## AlFe3BiO8 [R-3m]
ML-DFT (r2SCAN) results
cohesive energy: 5.02 eV/atom

## BMg5Cd2AlSe8 [P21/m]
ML-DFT (r2SCAN) results
cohesive energy: 3.43 eV/atom

## Mg3Ni4Al2 [C2/m]
ML-DFT (r2SCAN) results
cohesive energy: 3.75 eV/atom

## CoNi₂Mo [I-4m2]
ML-DFT (r2SCAN) results
cohesive energy: 4.88 eV/atom

## Ta₂SrMg₃O₉ [P-3m1]
ML-DFT (r2SCAN) results
cohesive energy: 6.36 eV/atom

## CsRaCa2SiSb [P21/m]
ML-DFT (r2SCAN) results
cohesive energy: 2.96 eV/atom

## Pb₂NiP₂O₈ [C2/m]
ML-DFT (r2SCAN) results
cohesive energy: 5.05 eV/atom

## Ga₅Zn₃Ca₂ [P-4m2]
ML-DFT (r2SCAN) results
cohesive energy: 2.68 eV/atom

## RuOs2IrB6 [P3m1]
ML-DFT (r2SCAN) results
cohesive energy: 6.95 eV/atom

## Ga₅Co₂Ba [Immm]
ML-DFT (r2SCAN) results
cohesive energy: 3.47 eV/atom

## Si₅H₁₄C₁₈O₁₉ [Fddd]
ML-r2SCAN+rVV10 results
cohesive energy: 5.42 eV/atom

## Th₃Sb₄ [Pnma]
ML-r2SCAN+rVV10 results
cohesive energy: 5.36 eV/atom

## Ag₈Bi₇GeS₁₆ [Pm]
ML-DFT (r2SCAN) results
cohesive energy: 3.13 eV/atom

## Sn₃CuY [Cmmm]
ML-DFT (r2SCAN) results
cohesive energy: 3.86 eV/atom

## Ta5Zn12Co3Ni4 [I4/mmm]
ML-DFT (r2SCAN) results
cohesive energy: 3.93 eV/atom

## Ca12IV7O32 [P1]
ML-DFT (r2SCAN) results
cohesive energy: 5.82 eV/atom

## Mg4RuO5 [C2/m]
ML-DFT (r2SCAN) results
cohesive energy: 5.19 eV/atom

## C12H14Cl2O7S [P-1]
ML-r2SCAN+rVV10 results
cohesive energy: 4.64 eV/atom

## MnRbP [Cm]
ML-r2SCAN+rVV10 results
cohesive energy: 3.20 eV/atom

## Al₂Cd₂O₅ [C2]
ML-r2SCAN+rVV10 results
cohesive energy: 5.04 eV/atom

## Cd₁₃Au₉Sc₄ [Pbcn]
ML-DFT (r2SCAN) results
cohesive energy: 2.73 eV/atom

## InY₂RbSe₄ [R-3m]
ML-r2SCAN+rVV10 results
cohesive energy: 4.62 eV/atom

## PtYNb₆ [Pm-3]
ML-DFT (r2SCAN) results
cohesive energy: 6.28 eV/atom

## Rh₂Ru₄Ti₃Zr₃ [P1]
ML-DFT (r2SCAN) results
cohesive energy: 6.35 eV/atom

## Ta₅Cr₃ [Im-3m]
ML-DFT (r2SCAN) results
cohesive energy: 6.27 eV/atom

## Ir₃Nb₂Zr₃ [P6₃/mcm]
ML-DFT (r2SCAN) results
cohesive energy: 7.16 eV/atom

## TaAgNiS₄ [Cmcm]
ML-r2SCAN+rVV10 results
cohesive energy: 4.75 eV/atom

## RhCu₄Fe₂S₈ [P-4m2]
ML-DFT (r2SCAN) results
cohesive energy: 4.00 eV/atom

## Ge₂Pt₃Se₈ [Pbam]
ML-r2SCAN+rVV10 results
cohesive energy: 4.07 eV/atom

## Os₈Ni₂₇Al₉La₁₄C₂₁ [Cmmm]
ML-DFT (r2SCAN) results
cohesive energy: 5.96 eV/atom

## ZnAl2F8 [C2/m]
ML-DFT (r2SCAN) results
cohesive energy: 4.92 eV/atom

## BiGaO₄ [P2/c]
ML-DFT (r2SCAN) results
cohesive energy: 4.05 eV/atom